Estimated by a model fitted to DFT

tetragonal Nb<sub>21</sub>S<sub>8</sub>(100)/trigonal BaMg<sub>2</sub>Bi<sub>2</sub>(0001); estimated r2SCAN+rVV10 (remark: this method failed a lab check: work of separation); interfacial work of separation: 1.55 J/m²
cubic Ni(100)/tetragonal NbPd<sub>3</sub>(101); estimated r2SCAN+rVV10; interfacial work of separation: 5.05 J/m²
orthorhombic ZrGe(010)/cubic RuAl(110); estimated r2SCAN+rVV10; interfacial work of separation: 3.72 J/m²
Ag(001)/Ti-terminated orthorhombic perovskite-type CaTiO<sub>3</sub>(010) interface; estimated r2SCAN+rVV10 (remark: this method failed a lab check: a work of adhesion's change between two substrates); interfacial work of separation: 0.86 J/m²
trigonal Ag<sub>2</sub>F(01-11)/hexagonal LiO(10-10); estimated r2SCAN+rVV10 (remark: this method failed a lab check: work of separation); interfacial work of separation: 0.73 J/m²
Pmmn CuTe(001) on C2221 Y3TaO7(110); estimated r2SCAN+rVV10 (remark: this method failed a lab check: work of separation); interfacial work of separation: 0.36 J/m²
cubic YRh<sub>2</sub>(110)/monoclinic HfZrO<sub>4</sub>(102) [ferroelectric hafnia (210)]; estimated r2SCAN+rVV10 (remark: this method failed a lab check: work of separation); interfacial work of separation: 1.97 J/m²
Fm-3m BaF2(110) on Pnma ThSe2(101); estimated r2SCAN+rVV10; interfacial work of separation: 0.77 J/m²
cubic V(100)/tetragonal MoO<sub>2</sub>(100); estimated r2SCAN+rVV10; interfacial work of separation: 3.62 J/m²
tetragonal Zr<sub>3</sub>GeO<sub>8</sub>(001)/trigonal HfSe<sub>2</sub>(0001); estimated r2SCAN+rVV10; interfacial work of separation: 0.27 J/m²
R-3m AgScO2(01-12) on Fm-3m KBr(110); estimated r2SCAN+rVV10; interfacial work of separation: 0.73 J/m²
tetragonal Pa(110)/tetragonal MnIr(112); estimated r2SCAN+rVV10; interfacial work of separation: 4.58 J/m²
hexagonal ThNi<sub>2</sub>(0001)/hexagonal NiSb(0001); estimated r2SCAN+rVV10; interfacial work of separation: 4.5 J/m²
V₂AlC(0001)/Cu₂ZnGeS₄(110) interface; estimated r2SCAN+rVV10 (remark: this method failed a lab check: work of separation); interfacial work of separation: 2.1 J/m²
W(110)/Sr-terminated orthorhombic perovskite-type SrHfO<sub>3</sub>(101) interface; estimated r2SCAN+rVV10 (remark: this method failed a lab check: a work of adhesion's change between two substrates); interfacial work of separation: 1.18 J/m²
tetragonal Sr<sub>4</sub>P<sub>2</sub>O(001)/cubic NaH(100); estimated r2SCAN+rVV10; interfacial work of separation: 0.38 J/m²
trigonal Si<sub>3</sub>N<sub>4</sub>(10-10)/tetragonal ZnF<sub>2</sub>(100); estimated r2SCAN+rVV10; interfacial work of separation: 3.41 J/m²
rhombohedral CaMgC<sub>2</sub>O<sub>6</sub>(10-14)/HfO<sub>2</sub>(100) [Pca2<sub>1</sub>]; estimated r2SCAN+rVV10; interfacial work of separation: 1.04 J/m²
Fm-3m DyH2(111) on Ibam SiS2(100); estimated r2SCAN+rVV10 (remark: this method failed a lab check: work of separation); interfacial work of separation: 0.43 J/m²
tetragonal Pt<sub>2</sub>Si(112)/cubic CuS<sub>2</sub>(100); estimated r2SCAN+rVV10; interfacial work of separation: 1.24 J/m²
hexagonal La(0001)/orthorhombic IrGe(101); estimated r2SCAN+rVV10; interfacial work of separation: 3.38 J/m²
Pt(001)/Sc-terminated aluminium diboride-type ScB<sub>2</sub>(0001) interface; estimated r2SCAN+rVV10 (remark: this method has passed no lab check, and failed one on pairs that react); interfacial work of separation: 6.11 J/m²
Pm-3m MgAu(110) on Fd-3m La2Hf2O7(110); estimated r2SCAN+rVV10 (remark: this method failed a lab check: work of separation); interfacial work of separation: 0.87 J/m²
cubic YbIn(110)/cubic RbI(100); estimated r2SCAN+rVV10 (remark: this method failed a lab check: work of separation); interfacial work of separation: 0.42 J/m²
cubic LaPt<sub>2</sub>(110)/hexagonal Zr<sub>5</sub>Si<sub>3</sub>(10-10); estimated r2SCAN+rVV10; interfacial work of separation: 3.97 J/m²
monoclinic Pt<sub>6</sub>Si<sub>5</sub>(001)/tetragonal Zr<sub>2</sub>Si(211); estimated r2SCAN+rVV10; interfacial work of separation: 3.59 J/m²
cubic CaS(100)/orthorhombic Sr<sub>2</sub>Nb<sub>2</sub>O<sub>7</sub>(010); estimated r2SCAN+rVV10; interfacial work of separation: 0.58 J/m²
orthorhombic BaAg<sub>2</sub>(011)/orthorhombic Zr<sub>3</sub>AlN(001); estimated r2SCAN+rVV10; interfacial work of separation: 1.75 J/m²
TiSi<sub>2</sub>(111) [Fddd]/tetragonal TiAl(101); estimated r2SCAN+rVV10; interfacial work of separation: 2.95 J/m²
P63/mcm Hf5Si3(10-10) on Fm-3m ZrN(100); estimated r2SCAN+rVV10; interfacial work of separation: 3.08 J/m²
Ce(001)/GeO<sub>2</sub>(110) (rutile type) interface; estimated r2SCAN+rVV10 (remark: this method failed a lab check: a work of adhesion's change between two substrates); interfacial work of separation: 2.82 J/m²
F-43m GaSb(100) on Ima2 Sr2In2O5(100); estimated r2SCAN+rVV10; interfacial work of separation: 2.95 J/m²